Estimates for ideal, clean interfaces

With ML-r2SCAN+rVV10, we obtain for V (100) with a ScPd₃ (100) overlayer a work of separation W_sep of 4.11 J/m2. With ML-r2SCAN+rVV10, we obtain for Na (100) with a hexagonal C (0001) overlayer a work of separation W_sep of 0.48 J/m2.